{"formula": "Si0.75Ge0.25/Si0.625Ge0.375 on Si(110)", "xc": "ML-HSE06+SOC", "remark": "this method failed a lab check", "conduction-band edge of Si₀.₆₂₅Ge₀.₃₇₅ above that of Si₀.₇₅Ge₀.₂₅ [eV]": 0.0}
{"formula": "Si0.75Ge0.15625Sn0.09375/Si0.09375Ge0.90625 on Ge0.875Sn0.125(001)", "xc": "ML-HSE06+SOC", "remark": "this method failed a lab check", "conduction-band edge of Si₀.₀₉₃₇₅Ge₀.₉₀₆₂₅ above that of Si₀.₇₅Ge₀.₁₅₆₂₅Sn₀.₀₉₃₇₅ [eV]": 0.4}
{"formula": "InAlAs (56.25% In)/AlAs, pseudomorphic on In₀.₅₆₂₅Al₀.₄₃₇₅As(001)", "xc": "ML-HSE06+SOC", "remark": "this method failed a lab check", "conduction-band edge of AlAs above that of In₀.₅₆₂₅Al₀.₄₃₇₅As [eV]": 0.2}
{"formula": "Hg0.375Cd0.625S0.3125Te0.6875/Hg0.0625Cd0.9375S0.25Se0.75 on ZnTe(001)", "xc": "ML-HSE06+SOC", "remark": "this method failed a lab check", "conduction-band edge of Hg₀.₀₆₂₅Cd₀.₉₃₇₅S₀.₂₅Se₀.₇₅ above that of Hg₀.₃₇₅Cd₀.₆₂₅S₀.₃₁₂₅Te₀.₆₈₇₅ [eV]": 0.0}
{"formula": "MgZnO (25% Mg)/In₀.₁₂₅Al₀.₇₅Ga₀.₁₂₅N, pseudomorphic on Al₀.₅Ga₀.₅N(0001)", "xc": "ML-HSE06+SOC", "remark": "this method failed a lab check", "conduction-band edge of In₀.₁₂₅Al₀.₇₅Ga₀.₁₂₅N above that of Mg₀.₂₅Zn₀.₇₅O [eV]": 0.5}
{"formula": "GaAs₀.₁₂₅P₀.₆₂₅Sb₀.₂₅/Al₀.₉₃₇₅Ga₀.₀₆₂₅As₀.₉₃₇₅Sb₀.₀₆₂₅, pseudomorphic on AlP(001)", "xc": "ML-HSE06+SOC", "remark": "this method failed a lab check", "conduction-band edge of Al₀.₉₃₇₅Ga₀.₀₆₂₅As₀.₉₃₇₅Sb₀.₀₆₂₅ above that of GaAs₀.₁₂₅P₀.₆₂₅Sb₀.₂₅ [eV]": -0.4}
{"formula": "Al₀.₃₇₅Ga₀.₆₂₅As₀.₂₅Sb₀.₇₅/In₀.₃₇₅Al₀.₆₂₅As₀.₉₃₇₅P₀.₀₆₂₅, pseudomorphic on In₀.₁₂₅Al₀.₈₇₅Sb(001)", "xc": "ML-HSE06+SOC", "remark": "this method failed a lab check", "conduction-band edge of In₀.₃₇₅Al₀.₆₂₅As₀.₉₃₇₅P₀.₀₆₂₅ above that of Al₀.₃₇₅Ga₀.₆₂₅As₀.₂₅Sb₀.₇₅ [eV]": -0.2}
{"formula": "GaP0.875Sb0.125/In0.5Al0.5As0.1875P0.8125 on GaAs(001)", "xc": "ML-HSE06+SOC", "remark": "this method failed a lab check", "conduction-band edge of In₀.₅Al₀.₅As₀.₁₈₇₅P₀.₈₁₂₅ above that of GaP₀.₈₇₅Sb₀.₁₂₅ [eV]": 0.1}
{"formula": "Ge/ZnMgS (12.5% Zn), pseudomorphic on Si₀.₄₃₇₅Ge₀.₅₆₂₅(001)", "xc": "ML-HSE06+SOC", "remark": "this method failed a lab check", "conduction-band edge of Zn₀.₁₂₅Mg₀.₈₇₅S above that of Ge [eV]": 0.4}
{"formula": "ZnCdSe (31.25% Zn)/InAlP (87.5% In), pseudomorphic on In₀.₈₇₅Al₀.₁₂₅P(001)", "xc": "ML-HSE06+SOC", "remark": "this method failed a lab check", "conduction-band edge of In₀.₈₇₅Al₀.₁₂₅P above that of Zn₀.₃₁₂₅Cd₀.₆₈₇₅Se [eV]": 0.4}
{"formula": "In0.625Ga0.375As/AlSb on InP(001)", "xc": "ML-HSE06+SOC", "remark": "this method failed a lab check", "conduction-band edge of AlSb above that of In₀.₆₂₅Ga₀.₃₇₅As [eV]": 0.9}
{"formula": "AlAsSb (6.25% Sb)/AlGaAs (37.5% Al), pseudomorphic on In₀.₃₇₅Al₀.₆₂₅As(001)", "xc": "ML-HSE06+SOC", "remark": "this method failed a lab check", "conduction-band edge of Al₀.₃₇₅Ga₀.₆₂₅As above that of AlAs₀.₉₃₇₅Sb₀.₀₆₂₅ [eV]": 0.0}
{"formula": "In₀.₃₁₂₅Al₀.₆₈₇₅As₀.₈₁₂₅P₀.₁₈₇₅/AlAs, pseudomorphic on GaSb(001)", "xc": "ML-HSE06+SOC", "remark": "this method failed a lab check", "conduction-band edge of AlAs above that of In₀.₃₁₂₅Al₀.₆₈₇₅As₀.₈₁₂₅P₀.₁₈₇₅ [eV]": -0.1}
{"formula": "Al0.1875Ga0.8125As0.875P0.125/In0.3125Al0.5625Ga0.125P on Si0.5Ge0.5(110)", "xc": "ML-HSE06+SOC", "remark": "this method failed a lab check", "conduction-band edge of In₀.₃₁₂₅Al₀.₅₆₂₅Ga₀.₁₂₅P above that of Al₀.₁₈₇₅Ga₀.₈₁₂₅As₀.₈₇₅P₀.₁₂₅ [eV]": -0.2}
{"formula": "In0.6875Ga0.3125As0.625P0.375/GaAs0.8125P0.125Sb0.0625 on GaP0.6875Sb0.3125(001)", "xc": "ML-HSE06+SOC", "remark": "this method failed a lab check", "conduction-band edge of GaAs₀.₈₁₂₅P₀.₁₂₅Sb₀.₀₆₂₅ above that of In₀.₆₈₇₅Ga₀.₃₁₂₅As₀.₆₂₅P₀.₃₇₅ [eV]": 0.3}
{"formula": "ZnCdS (50% Zn)/InAlAs (31.25% In), pseudomorphic on GaAs(110)", "xc": "ML-HSE06+SOC", "remark": "this method failed a lab check", "conduction-band edge of In₀.₃₁₂₅Al₀.₆₈₇₅As above that of Zn₀.₅Cd₀.₅S [eV]": 0.5}